These calculated values have been blurred a little, so none is exact.

With exchange and correlation described by approximate r2SCAN+rVV10, the interface separation energy for P2<sub>1</sub>/m Zn<sub>3</sub>Mo<sub>2</sub>O<sub>9</sub>(10-2) on Pnma Sr<sub>3</sub>GeO(010) is 0.98 J/m^2.
Within the approximate r2SCAN (VASP, relaxed) approximation, the electron Schottky barrier shift Δφ<sub>Bn</sub> for C for Si in the film (site 11, with 7 Ti and 2 Si as neighbours) at a contact of amorphous Ti0.50Si0.50 on Si, sample 17 takes the value 0.09 eV.
The approximate HSE06 functional places the binding energy (neutral defects, positive = bound) for a nearest-neighbor Ge<sub>Si</sub>–F<sub>C</sub> pair in 4H-SiC at about 0.05 eV.
For the interface separation energy of Pm-3n V<sub>3</sub>Sb(111) on P-3m1 Nd<sub>2</sub>O<sub>2</sub>S(0001) (remark: this method failed a lab check: work of separation), approximate r2SCAN+rVV10 yields about 3.0 J/m^2.
Estimated binding energy (Be<sub>B</sub>[-] + Vac<sub>N</sub>[-] -> (Be<sub>B</sub>–Vac<sub>N</sub>)[2-], positive = bound) for a nearest-neighbor Vac<sub>N</sub>–Be<sub>B</sub> pair in h-BN (approximate PBE0): about 0.97 eV.
